Estimates for ideal, clean interfaces

Task: estimate the estimated r²SCAN+rVV10 result for CuPd(110)/W-ended W2B(001) (remark: this method has passed no lab check, and failed one on pairs that react).
Answer: work of interfacial separation per unit area 4.85 J/m²

Task: estimate the estimated r²SCAN+rVV10 result for Cmcm CaAg(001) on Cmcm YSi(001).
Answer: interface separation energy 1.41 J/m²

Q: What does estimated r²SCAN+rVV10 give for cubic Ca(100) grown on tetragonal SrHBr(001) (remark: this method failed a lab check: work of separation)?
A: The interface separation energy is 0.25 J/m².

Task: estimate the estimated r²SCAN+rVV10 result for rhombohedral PdCoO2(0001) grown on ε-ZnO2H2(010) (remark: this method failed a lab check: work of separation).
Answer: interface separation energy 1.99 J/m²

Task: estimate the estimated r²SCAN+rVV10 result for hexagonal YB2(10-11) grown on anti-ThCr2Si2-type Gd2BiO2(101).
Answer: interface separation energy 1.67 J/m²

Task: estimate the estimated r²SCAN+rVV10 result for tetragonal Nb3Si2(110) grown on orthorhombic Cu2SnTe3(010).
Answer: interface separation energy 2.48 J/m²

Task: estimate the estimated r²SCAN+rVV10 result for cubic Fe(111) grown on hexagonal Ti(0001).
Answer: interface separation energy 5.25 J/m²

Q: What does estimated r²SCAN+rVV10 give for cubic Fe(110) grown on cubic ZnSe(110) (remark: this method failed a lab check: work of separation)?
A: The interface separation energy is 1.78 J/m².

Task: estimate the estimated r²SCAN+rVV10 result for Pb(111) on Hf-ended SrHfO3(101) (orthorhombic perovskite structure) (remark: this method failed a lab check: a work of adhesion's change between two substrates).
Answer: work of interfacial separation per unit area 0.62 J/m²

Task: estimate the estimated r²SCAN+rVV10 result for fluorite-type NiSi2(110) grown on cubic BaS(100) (remark: this method failed a lab check: work of separation).
Answer: interface separation energy 0.6 J/m²

Task: estimate the estimated r²SCAN+rVV10 result for α-Ti3SiC2(0001) grown on WC-type MoP(10-10).
Answer: interface separation energy 4.61 J/m²

Q: What does estimated r²SCAN+rVV10 give for cubic PdCu3(110) grown on cubic RbCaF3(110) (remark: this method failed a lab check: work of separation)?
A: The interface separation energy is 0.73 J/m².

Task: estimate the estimated r²SCAN+rVV10 result for Li(110) on NbN(110) (rock salt structure) (remark: this method has passed no lab check, and failed one on pairs that react).
Answer: work of interfacial separation per unit area 2.51 J/m²

Q: What does estimated r²SCAN+rVV10 give for bcc Li(100) grown on C49 ZrSi2(010)?
A: The interface separation energy is 2.49 J/m².

Task: estimate the estimated r²SCAN+rVV10 result for TiAl(101)/Mo2C(110) (remark: this method has passed no lab check, and failed one on pairs that react).
Answer: work of interfacial separation per unit area 3.87 J/m²

Task: estimate the estimated r²SCAN+rVV10 result for cubic TaC(100) grown on cubic TiRu(111).
Answer: interface separation energy 3.37 J/m²